ML estimates for known or invented materials

## Ca4Zr3SnSi4O20 in P-1
ML-r2SCAN results
average lattice thermal conductivity κL at 300 K without isotope scattering (Boltzmann transport equation, r2SCAN): 1.8 W/m-K

## CsCo2V2O7F in No. 28, at a temperature of 300 K
ML-r2SCAN+U results
isotopically pure κph: 1.5 W/m-K

## Cd2ZnSe3 in No. 36, temperature: 300
ML-r2SCAN+rVV10 results
average lattice thermal conductivity κL at 300 K without isotope scattering (Boltzmann transport equation, r2SCAN): 4 W/m-K

## Ca11Si2Ge3Te7 in No. 12, at a temperature of 300 K
ML-r2SCAN+rVV10 results
isotopically pure κph: 2.3 W/m-K

## Ra2PbO4 in No. 13
ML-r2SCAN results
average lattice thermal conductivity κL at 300 K without isotope scattering (Boltzmann transport equation, r2SCAN): 1.5 W/m-K

## Na3InSe3 in No. 14, at a temperature of 300 K
ML-r2SCAN+rVV10 results
isotopically pure κph: 0.5 W/m-K

## SrInAlPo4 in P4/nbm, at 300 K
ML-r2SCAN+rVV10 results
isotopically pure κph: 1.2 W/m-K

## CaPa2MoO8 in No. 65, at a temperature of 300 K
ML-r2SCAN+U results
isotopically pure κph: 9 W/m-K

## SrIn2Te2Se2 in Cccm, at 300 K
ML-r2SCAN+rVV10 results
isotopically pure κph: 1.2 W/m-K

## Y9Cr3Cd2S20 in No. 4, at a temperature of 300 K
ML-r2SCAN results
isotopically pure κph: 1.5 W/m-K

## Na7O2Br3 in No. 139
ML-r2SCAN results
average lattice thermal conductivity κL at 300 K without isotope scattering (Boltzmann transport equation, r2SCAN): 1.4 W/m-K

## ordered Cd0.5Hg0.5Te in No. 160, at a temperature of 300 K
ML-r2SCAN+rVV10 results
isotopically pure κph: 1.0 W/m-K